Machine-learning estimates (not calculations).

Formula & Space group & System & Method & Remark & Result \\
\hline
La0.5Y0.5Al0.5Ga0.5O3/KTaO3 heterostructure (substrate: NaNbO3(001)) & - & - & an ML model of a dielectric-dependent hybrid + spin-orbit coupling & this method failed a lab check & conduction band lineup (KTaO3 measured from La0.5Y0.5Al0.5Ga0.5O3) -3.07 eV \\
R-3c Ti2O3(01-12) on F-43m SiC(110) & - & - & ML-r2SCAN+rVV10 with HSE06 band edges & this method failed a lab check & electron Schottky barrier 0.66 eV \\
CsAg2LuTe3 & C2/m, monoclinic & - & ML-HSEsol & - & total (electronic + ionic) dielectric constant 12.3 \\
TaN(100)/1L ZrS2 junction & - & - & ML-r2SCAN+rVV10 with HSE06 band edges & this method failed a lab check & electron Schottky barrier 0.36 eV \\
LiLa2Mg16 & R3m, rhombohedral & - & ML-r2SCAN meta-GGA & - & bulk modulus K 38.2 GPa \\
amorphous SiWOxNy (Si:W = 82:18, O:N = 71:29) & - & - & ML-r2SCAN+rVV10 & a learned potential made the glass & E_form -2.20 eV per atom \\
NiMgIn & P-62m & (21-31) surface & ML-RPBE & - & hydrogen adsorption energy calculated with the RPBE functional -0.41 eV \\
CaGeO3 garnet & - & point defect Li_Ca, at the chemical potential limit most favorable to the defect & ML-r2SCAN with HSE06 band edges & further charges may be stable & defect formation energy at mid-gap 1.07 eV \\
RbLiThO3 & Cmcm, orthorhombic & - & ML-r2SCAN meta-GGA & - & electron band mass 0.58 m_e \\
NaCaMnRuO6 & F-43m, cubic & - & ML-r2SCAN meta-GGA & - & estimated electronic band gap 0.00 eV \\
RbLi2Bi2(BO3)3 & P2/c, monoclinic & - & ML-HSE06 hybrid DFT & - & high-frequency relative permittivity 3.25 \\
SrMn6Ge6 & Cmmm & - & ML-r2SCAN meta-GGA & - & ω_p 2.22 eV \\
ZrSnSi2Se6 & Pc, monoclinic & - & ML-r2SCAN+rVV10 & - & bulk modulus K 25.9 GPa \\
Ru & P6_3/mmc, hexagonal & dilute Ba impurity & ML-r2SCAN meta-GGA & - & enthalpy of solution from the pure element 6.11 eV \\
film of Y3Ti on a-Al2O3, with 7 O/nm² at the interface & - & - & ML-r2SCAN meta-GGA & a learned potential made the glass & unrelaxed W_ad 2.94 J/m^2 \\
interface between ScNi2 and Ge(111) & - & - & ML-r2SCAN meta-GGA & - & γ_int -0.02 J/m^2 \\
LaAg2Bi2 & Cmcm, orthorhombic & (001) surface & an ML model of the study of adsorption in HSE06 (starting from r2SCAN's structures) & - & E_ads of NH3 (HSE06) -0.76 eV \\
BaVTaO6 & P-31c, trigonal & - & ML-HSE06 hybrid DFT & - & estimated electronic band gap 3.46 eV \\
Nb2Cu2B & C2/c & (100) surface & ML-BEEF-vdW, on RPBE's structures & - & CO adsorption energy (BEEF-vdW) -2.14 eV \\
ZnTe/InSb0.3125P0.6875 heterostructure (substrate: ZnTe(001)) & - & - & ML-HSE06 + spin-orbit coupling & this method failed a lab check & conduction band lineup (InP0.6875Sb0.3125 measured from ZnTe) -1.19 eV \\
MgTiMoO6 & P4_2nm, tetragonal & temperature: 300 K & ML-r2SCAN meta-GGA & - & isotopically pure κ_ph 3.8 W/m-K \\
Nb2Sn2N & P6_3/mmc, hexagonal & - & ML-r2SCAN meta-GGA & - & formation enthalpy -0.51 eV per atom \\
CaTi2O5 & Cmcm, orthorhombic & - & ML-r2SCAN meta-GGA & - & ε_elec from r2SCAN 4.66 \\
crystalline IrRu on amorphous HfO2 & - & - & ML-r2SCAN meta-GGA & a learned potential made the glass & unrelaxed W_ad 1.53 J/m^2 \\